MgK6As2Se (space group R-3m, No. 166) by ML-r2SCAN+rVV10 → formation energy -0.80 eV/atom
Sn9Pb6C5Se20 (space group P-1) by ML-DFT-r2SCAN → static dielectric constant 43.8
HgCuCa14O16 (space group Pmmm, No. 47) by ML-DFT-HSE06 → estimated band gap 2.61 eV
Mg3In10Ag38Bi (space group R3) by ML-DFT-r2SCAN → estimated band gap 0.00 eV
BaC2 (space group C2/c, No. 15) by ML-DFT-r2SCAN → shear modulus 11.8 GPa
P63/mmc Ti3SiC2(10-12) on P-3m1 CaMg2As2(0001) by ML-r2SCAN+rVV10 with HSE06 band edges (remark: this method failed a lab check) → electron barrier 0.72 eV
bilayer CrSBr by ML-r2SCAN+rVV10 (remark: this method failed a lab check) → work of separation 0.239 J/m²
(100)-oriented Fe5Nb2O8F7 surface (space group P2_13, No. 198), from the bulk band edges by ML-DFT-HSE06 → ionization potential 6.28 eV
orthorhombic Co2Si(001)/InSe(0001) [P6_3/mmc] by ML-r2SCAN+rVV10 with HSE06 band edges (remark: this method failed a lab check) → electron barrier 0.19 eV
monolayer TiS3 on NbS2 by ML-r2SCAN+rVV10 → unrelaxed work of separation 0.31 J/m²
ZnSrS2 (space group Pna2_1, No. 33), carriers: holes by ML-HSE06 with spin-orbit coupling where it matters, averaged at 300 K, over all directions → mean hole mass in HSE06 1.41 mₑ
InAs/GaP0.4375Sb0.5625 on InP(001) by ML-HSE06 + SOC (remark: this method failed a lab check) → hole barrier from the first layer into the second -0.19 eV
BL Zr2AsTe2 by ML-r2SCAN+rVV10 (remark: this method failed a lab check) → work of separation 0.359 J/m²
GaAuIr (space group P4mm, No. 99) by ML-DFT-PBEsol → shear modulus 51 GPa
Al3NiZr2 (space group P6_3/mmc, No. 194) by ML-DFT-r2SCAN → bulk modulus 131 GPa
NiTe2/1L BiOI junction by ML-r2SCAN+rVV10 with HSE06 band edges (remark: this method failed a lab check) → electron barrier -0.15 eV